Surrogate-model predictions

The N interstitial and In occupying one Hf site side by side in monoclinic HfO2 [P21/c] was studied in ML-predicted HSE06 (remark: shallow levels aren't counted), where its thermodynamic charge transition level (+1/0) from the valence band equals 2.34 eV.

Within ML-HSE06, the Nb-on-Al substitution adjacent to the Sb-on-Al substitution in alpha-Al2O3 [R-3c] (remark: shallow levels aren't counted) is found to have a position of the -1/-2 level above the VBM of 6.78 eV.